Calculated results with some random noise added

When substitutional Be on the Al site and the Be-on-Al substitution on neighbouring sites in wurtzite AlN (space group P63mc) is calculated with approximate HSE06 (remark: the host may rearrange around Be_Al–Be_Al(+1)), the binding energy evaluated at the valence band's top is 0.85 eV. When a complex of substitutional Hf on the Ge site and substitutional F on the O site at nearest-neighbour separation in alpha-quartz GeO2 is calculated with approximate HSE06, the binding energy (positive if they attract) (Fermi level at mid-gap) is 0.15 eV. We ran approximate HSE06 on substitutional Nb on the Hf site immediately neighbouring an extra O atom between lattice sites in monoclinic HfO2 and found that its Fermi-level-dependent binding energy at mid-gap is 1.01 eV. When a single Ca atom replacing Al in the first coordination shell of the F-on-O substitution in alpha-Al2O3 (space group R-3c) is calculated with approximate HSE06, the binding energy (positive if they attract) (Ca_Al(0) + F_O(+1) → Ca_Al–F_O(+1)) is 0.85 eV. We ran approximate HSE06 on a single F atom replacing N adjacent to substitutional Mn on the Ga site in wurtzite GaN and found that its energy gain upon F_N(0) + Mn_Ga(-1) → F_N–Mn_Ga(-1) is 0.58 eV. We ran approximate HSE06 on lanthanum replacing a zirconium atom paired with titanium in place of one zirconium atom in monoclinic ZrO2 and found that its binding energy with pair and constituents neutral is 0.43 eV. When the 1NN complex of Mo substituting for In with C occupying one O site in bixbyite In2O3 (space group Ia-3) is calculated with approximate HSE06 (remark: the host may rearrange around C_O–Mo_In(+8); C_O–Mo_In(+8) may not be converged; C_O(+6) may not be converged; a level of C_O–Mo_In may be missing), the binding energy evaluated at the host's own trapped hole's level is -5.72 eV. We ran approximate HSE06 on Be on the Si site beside Al in place of one Si atom in 4H-SiC and found that its binding energy (positive if they attract) (Al_Si(-1) + Be_Si(-2) → Al_Si–Be_Si(-3)) is -0.88 eV. When the Bi-on-Si substitution in the first coordination shell of the In-on-Si substitution in diamond cubic Si (space group Fd-3m) is calculated with approximate HSE06, the binding energy (attraction positive) for Bi_Si(+1) + In_Si(-1) → Bi_Si–In_Si(0) is 0.55 eV. We ran approximate HSE06 on a nearest-neighbor pair of a Si_La substitution and Si substituting for La in hexagonal La2O3 and found that its binding energy at E_F = the host's own trapped hole's level is 0.21 eV. When the Mg_C-N_C pair in diamond (C) is calculated with approximate HSE06, the Fermi-level-dependent binding energy at the valence band's top is 2.06 eV. We ran approximate HSE06 on Hf at a Si site next to Mg in place of one Si atom in beta-Si3N4 and found that its fixed-charge binding energy (q = -2) is 0.32 eV. We ran approximate HSE06 on C at a Si site beside a C_O substitution in α-quartz SiO2 and found that its complex binding energy, C_O(0) + C_Si(0) → C_O–C_Si(0) is 2.73 eV. We ran approximate HSE06 on the N_O-Si_Sc complex in bixbyite Sc2O3 and found that its binding energy, neutral complex from neutral partners is 4.15 eV. We ran approximate HSE06 on a complex of an extra H atom between lattice sites and the Mg_Al substitutional defect at nearest-neighbour separation in rhombohedral LaAlO3 and found that its fixed-charge binding energy for Mg_Al(-1) + H_i(+1) → Mg_Al–H_i(0) is 0.43 eV. When Cl on O's site next to Zn on Cu's site in Cu2O (space group Pn-3m) is calculated with approximate HSE06 (remark: the host may rearrange around Cl_O–Zn_Cu(-2); the host may rearrange around Cl_O(-1)), the binding energy (attraction positive) for Cl_O(-1) + Zn_Cu(-1) → Cl_O–Zn_Cu(-2) is 0.64 eV. When the Be_B-Mg_B pair in BN (space group F-43m) is calculated with approximate HSE06, the complex binding energy for total charge -2 is -0.65 eV. When N in place of one Te atom next to N replacing a Te atom in cubic ZnTe is calculated with approximate HSE06 (remark: the host may rearrange around N_Te–N_Te(+2)), the equilibrium binding energy at the valence band's top is 2.48 eV. We ran approximate HSE06 on a complex of an interstitial H atom and an interstitial H atom at nearest-neighbour separation in zinc-blende InP and found that its charge-neutral pair binding energy is 1.91 eV. We ran approximate HSE06 on a nearest-neighbor pair of a Sn_In substitution and Hf substituting for In in crystalline InGaZnO4, with Ga and Zn ordered in rows and found that its binding energy for Hf_In(+1) + Sn_In(+1) → Hf_In–Sn_In(+2) is -0.4 eV. We ran approximate HSE06 on Ga on the Si sublattice as a nearest neighbour of the Ga_Si substitutional defect in zinc-blende SiGe (an ordered alloy) and found that its binding energy (positive if they attract) (Ga_Si(-1) + Ga_Si(-1) → Ga_Si–Ga_Si(-2)) is -0.34 eV. When Fe on Ga's site next to Li on Ga's site in β-Ga2O3 is calculated with approximate HSE06, the charge-neutral pair binding energy is 0.12 eV. When a vacancy of F next to a vacancy of F in fluorite CaF2 is calculated with approximate HSE06, the binding energy for E_F pinned at mid-gap is -0.83 eV. When the first-neighbour pair formed by an extra H atom between lattice sites and Mo occupying one W site in 2H-WS2 (space group P63/mmc) is calculated with approximate HSE06, the association energy for Mo_W(0) + H_i(-1) → Mo_W–H_i(-1) is 0.18 eV.